ML-DFT (r2SCAN) predicts that La4Sn3O12 (No. 2) has an optical dielectric constant calculated with r2SCAN of 4.17.